ordered Bi2Te1.5S1.5 (space group Cm, No. 8); ML-r²SCAN and r²SCAN+rVV10; birefringence 0.98
GdAl3Bi3BO12 (space group R-3, No. 148); ML-r²SCAN; birefringence 0.04